Properties predicted by machine learning for possibly hypothetical materials (not simulated directly).

| compound | symmetry | theory | S-wave velocity V$_{S}$ [km s⁻¹] |
|---|---|---|---|
| Tl3S4 | Fd-3m | ML-DFT-r2SCAN | 1.127 |
| YRh2Si2 | P4/nmm | ML-DFT-r2SCAN | 2.90 |
| hexagonal YPd$_{6}$Ge$_{4}$ | P$\bar{6}$m2 | ML-DFT-r2SCAN | 2.16 |
| monoclinic Ca$_{2}$Pd$_{2}$Zn$_{3}$ | C2/m | ML-DFT-r2SCAN | 2.13 |
| C16H6O8Ga2 | C2/m | ML-r2SCAN+rVV10 | 1.99 |
| triclinic C$_{26}$H$_{22}$Au$_{3}$N$_{8}$O$_{10}$ | P$\bar{1}$ | ML-r2SCAN+rVV10 | 1.59 |
| monoclinic Ni$_{3}$Cu$_{2}$Tc$_{2}$ | C2/m | ML-DFT-r2SCAN | 2.89 |
| BaRh3C | Pm-3m | ML-DFT-r2SCAN | 2.48 |
| monoclinic KLaNb$_{4}$O$_{12}$ | C2/c | ML-DFT-r2SCAN | 3.14 |
| monoclinic Sc$_{3}$ZrO$_{6}$ | P2$_{1}$/m | ML-DFT-r2SCAN | 4.51 |
| Ba8Li2AcAs2Pd4 | P-3m1 | ML-DFT-r2SCAN | 1.36 |
| Ce2PuN2Se2 | C2/m | ML-DFT-r2SCAN | 2.30 |
| hexagonal NiAg$_{3}$ | P6$_{3}$/mmc | ML-DFT-r2SCAN | 1.83 |
| C18H20AgN4O6 | P-1 | ML-r2SCAN+rVV10 | 1.84 |
| triclinic Ca$_{4}$HfN$_{4}$ | P$\bar{1}$ | ML-DFT-r2SCAN | 3.20 |
| Sr2Zn3(PO4)2(WO3)2 | P21/c | ML-DFT-r2SCAN | 2.65 |
| cubic BaNi$_{3}$Sn$_{4}$O$_{12}$ | Im$\bar{3}$ | ML-DFT-r2SCAN | 3.78 |
| MnIrH | Cm | ML-DFT-r2SCAN | 2.62 |
| monoclinic IMoO$_{2}$ | Pc | ML-r2SCAN+U | 2.20 |
| C10H11CdNO8 | P-1 | ML-r2SCAN+rVV10 | 2.14 |
| trigonal Zr$_{3}$SeS$_{2}$ | P$\bar{3}$m1 | ML-DFT-r2SCAN | 2.91 |
| monoclinic Ba$_{7}$CaB$_{8}$O$_{40}$ | P2$_{1}$ | ML-DFT-r2SCAN | 2.45 |
| orthorhombic La$_{6}$IrZn$_{5}$ | Cmmm | ML-DFT-r2SCAN | 1.77 |
| orthorhombic Ga$_{2}$Cu$_{3}$AgTe$_{6}$ | Imm2 | ML-DFT-r2SCAN | 1.71 |
| triclinic Se$_{32}$H$_{24}$Br$_{4}$Ru$_{8}$O$_{10}$Zn | P$\bar{1}$ | ML-r2SCAN+rVV10 | 1.56 |
| Ta6TeRh7Au2 | R3 | ML-DFT-r2SCAN | 1.97 |
| monoclinic Li$_{3}$GeF$_{7}$ | Cm | ML-DFT-r2SCAN | 2.78 |
| tetragonal Zr$_{3}$NbZn$_{2}$ | P4/mmm | ML-DFT-r2SCAN | 2.04 |
| orthorhombic Sc$_{2}$TiFe$_{3}$ | Cmmm | ML-DFT-r2SCAN | 2.38 |
| triclinic V$_{12}$WN$_{3}$ | P$\bar{1}$ | ML-DFT-r2SCAN | 3.72 |
| Ti3Pt3MgSi2 | P-62m | ML-DFT-r2SCAN | 2.86 |
| monoclinic ScPd$_{4}$Bi | C2/m | ML-DFT-r2SCAN | 1.63 |